These calculated values have been blurred a little, so none is exact

Compound  Symmetry  Case  Theory  Remark  Result
SiGe  F-43m  H migration by the interstitial mechanism, ordered zinc-blende, charge -1  approximate HSE06  -  migration barrier (in all three dimensions) 1.04 eV
C-type Y2O3  -  N substituting for O  approximate HSE06  -  transition level above valence band (+4/+2) 0.96 eV
β-Si3N4  P63/m  nearest-neighbour pair of substitutional B on the Si site and the Ti-on-Si substitution  approximate HSE06  -  binding energy (positive if they attract) (between neutral defects) 0.09 eV
bixbyite Sc2O3  -  Al_Sc substitution paired with substitutional Zr on the Sc sublattice  approximate HSE06  -  charge transition level (+1/0) below the conduction band minimum 1 eV
Si  -  Al(Si) diffusing via V(Si) carrying total charge -1, diamond-cubic  approximate HSE06  In r2SCAN, at the lowest form, the triplet lies only +0.06 eV from the closed shell before it relaxes, and it has a path only in the smaller cell  migration barrier (in all three dimensions) 1.76 eV
bixbyite In2O3  Ia-3  C_O-Mo_In pair  approximate HSE06  the host may rearrange around C_O–Mo_In(+8); C_O–Mo_In(+8) may not be converged; C_O(+6) may not be converged; a level of C_O–Mo_In may be missing  binding energy for E_F pinned at the host's own trapped hole's level -5.84 eV
zircon, ZrSiO4  -  vacancy on the Zr sublattice and an empty O lattice site on neighbouring sites  approximate HSE06  -  binding energy of the complex formed via v_O(+2) + v_Zr(-2) → v_O–v_Zr(0) 2.74 eV
cubic diamond (C)  -  nearest-neighbour pair of Sn on the C sublattice and one As atom in place of a host C atom  approximate HSE06  As_C–Sn_C(0) may not be converged; As_C–Sn_C(-1) may not be converged; at or just beyond a band edge in HSE06  E_C − ε(0/-1) -0.15 eV
zinc-blende ZnS  -  Al_Zn-Al_Zn complex  approximate HSE06  -  binding energy in the neutral charge state 0 eV
monoclinic HfO2  -  nearest-neighbor pair of a S_O substitution and a Ba_Hf substitution  approximate HSE06  -  +2/0 charge-state transition energy above the VBM 2.17 eV
zinc-blende CdTe  -  Sb_int in the +1 charge state  approximate r2SCAN  The search reached its limit of time before it had tried every likely hop, so a lower path is likelier than usual  long-range migration barrier (in all three dimensions) 0.62 eV
HfZrO4  Pc  Al occupying one Zr site as a nearest neighbour of the O vacancy, an ordered alloy  approximate HSE06  -  +2/+1 thermodynamic level (from VBM) 0.81 eV
wurtzite AlN  -  nearest-neighbour configuration of Li substituting for Al and C on the N sublattice  approximate HSE06  C_N–Li_Al(+5) can rearrange into a lower defect; C_N–Li_Al(+5) may not be converged; C_N–Li_Al can rearrange into a lower defect; C_N(+4) may not be converged  energy released by the reaction C_N(+4) + Li_Al(+1) → C_N–Li_Al(+5) 5.76 eV
bulk hexagonal BN  -  N_B-Si_B complex  approximate HSE06  the host may rearrange around N_B–Si_B(0); the host may rearrange around N_B–Si_B(-1)  location of ε(0/-1) above the valence band edge 4.14 eV
4H-SiC  P63mc  S on C's site next to vanadium (V, which isn't a vacancy) on Si's site  approximate HSE  -  transition level above valence band (+2/+1) 1.25 eV
litharge-type SnO  -  +3 state of the interstitial Ta atom  approximate r2SCAN  r2SCAN's barrier changed by +0.70 eV from the smaller supercell to the larger, so it may not be converged in the cell's size  hopping barrier for long-range diffusion (within the (0 0 1) plane) 1.84 eV
hafnon, HfSiO4  -  1NN complex of La on the Hf sublattice with one Al atom in place of a host Si atom  approximate HSE06  Al_Si–La_Hf can rearrange into a lower defect  equilibrium binding energy at mid-gap -0.77 eV
CuAu-I ordered InGaAs2  P-4m2  complex of Si on the Ga site and a V_In vacancy, an ordered alloy  approximate HSE06  Si_Ga–v_In(-1) can rearrange into a lower defect; Si_Ga–v_In can rearrange into a lower defect  0/-1 level, VBM-referenced -0.16 eV
rutile SnO2  P42/mnm  first-neighbour pair formed by Sb occupying one Sn site and Zn occupying one Sn site  approximate HSE06  -  binding energy (attraction positive) for Sb_Sn(+1) + Zn_Sn(-1) → Sb_Sn–Zn_Sn(0) 0.88 eV
alpha-quartz SiO2  -  V_Si defect as a nearest neighbour of substitutional P on the Si site  approximate HSE06  P_Si–v_Si(-1) has rearranged away from the named sites; the host may rearrange around P_Si–v_Si(-1)  binding energy (positive if they attract) (Fermi level at mid-gap) 2.95 eV
wurtzite GaN  -  nearest-neighbour pair of As substituting for N and an interstitial H atom  approximate HSE06  -  binding energy (attraction positive) for As_N(0) + H_i(+1) → As_N–H_i(+1) 0.3 eV
La2O3  -  +1 state of F(O) diffusing via V(O), hexagonal  approximate r2SCAN  At the highest saddle the closed shell isn't the lowest electronic state; In r2SCAN a state with 2 unpaired electrons is lower at the lowest form or the saddle, and no path was calculated in it  migration barrier (within the (0 0 1) plane) 1.42 eV
Ru  -  Sn_Ru + V_Ru complex, hcp  approximate r2SCAN  -  migration barrier (at least along [1 0 0]) 2.68 eV
zinc-blende GaAs  F-43m  Cu on the Ga sublattice next to Zn on the Ga sublattice  approximate HSE06  -  binding energy of the -3 complex -0.75 eV
β-Ga2O3  -  Ge on Ga's site next to N on O's site  approximate HSE06  -  binding energy, neutral complex from neutral partners 2.43 eV
bulk 2H-MoS2  -  P_S substitution paired with a Se atom occupying a S site  approximate HSE06  P_S–Se_S(-1) has its parts in two layers  pair binding energy (P_S(-1) + Se_S(0) → P_S–Se_S(-1)) -0.08 eV
Ge  Fd-3m  phosphorus hopping via vacancies, diamond-cubic, on Ge's site, paired with a vacancy of Ge, charge -2, unpaired electrons: 1  approximate HSE06  At the lowest form or the saddle a carrier is only weakly bound, and spreads over much of the supercell  energy barrier for diffusion (excluding formation) (in all three dimensions) 0.91 eV
wurtzite ZnO  -  N_O-N_O complex  approximate HSE06  the host may rearrange around N_O–N_O(+3); the host may rearrange around N_O(+3)  energy lowering upon pairing, N_O(0) + N_O(+3) → N_O–N_O(+3) 3.58 eV
α-Al2O3  -  C_Al-Hf_Al complex  approximate HSE06  C_Al–Hf_Al(0) has rearranged away from the named sites  association energy for C_Al(-1) + Hf_Al(+1) → C_Al–Hf_Al(0) 1.84 eV
bulk 2H-WSe2  -  Ti replacing a W atom  approximate HSE06  -  transition level for 0/-1 relative to the VBM -0.19 eV
ZnSe  F-43m  Si migration by the vacancy mechanism, zinc-blende, on Zn's site, paired with a vacancy of Zn, charge 0  approximate r2SCAN  -  energy barrier for diffusion (excluding formation) (in all three dimensions) 2.25 eV
AlAs  F-43m  nitrogen migration by the vacancy mechanism, zinc-blende, on As's site, paired with a vacancy of As, charge -1  approximate r2SCAN  -  activation energy for migration (in all three dimensions) 2 eV